crystal; method; remark; energy of formation from the elements [eV/atom]
amorphous Si58Pb24Mo18 oxide; ML-r2SCAN+rVV10; a learned potential made the glass; -2.56